Calculated results with some random noise added

crystal & space group & case & theory & remark & result \\
\hline
gallium mononitride (GaN) & - & interstitial zirconium diffusion, charge state +2 & approximate HSE06 & - & E$_m$ in the (0 0 1) plane 2.16 eV \\
gallium(III) antimonide (GaSb) & - & interstitial zinc diffusion, charge state 0 & approximate r2SCAN & At the lowest form or the saddle a carrier is only weakly bound, and spreads over much of the supercell & migration barrier for 3D diffusion 1.28 eV \\
bcc elemental tantalum & - & germanium–vacancy pair moving on the tantalum sublattice & approximate r2SCAN & - & migration barrier for 3D diffusion 1.33 eV \\
α-quartz germanium(IV) oxide & - & fluorine–vacancy pair moving on the oxygen sublattice, charge state +1 & approximate r2SCAN & - & migration barrier for 3D diffusion 3.51 eV \\
CdTe & F-43m & Cu migration by the vacancy mechanism, zinc-blende, on Cd's site, paired with a vacancy of Cd, charge -3 & approximate r2SCAN & The guest and the vacancy have formal charges of one sign, so they may repel, and be kept together only by the definition & migration barrier for 3D diffusion 1.04 eV \\
β-trisilicon tetranitride & - & interstitial lanthanum diffusion, charge state +3 & approximate r2SCAN & - & barrier to migration in the [0 0 1] direction 0.05 eV \\
ordered zinc-blende In$_{0.5}$Ga$_{0.5}$As & - & interstitial molybdenum diffusion, charge state +2, unpaired electrons: 2 & approximate r2SCAN & The search reached its limit of time before it had tried every likely hop, so a lower path is likelier than usual; If the spin changes on the way, to 4 unpaired electrons, the barrier in r2SCAN could be as low as 0.62 eV; If the spin changes on the way, to 4 unpaired electrons, the barrier in HSE06 could be as low as 0.62 eV & E$_m$ in the (0 0 1) plane 1.11 eV \\
rhombohedral yttrium oxide fluoride & - & interstitial phosphorus diffusion, charge state -1 & approximate HSE06 & - & migration barrier for 3D diffusion 0.89 eV \\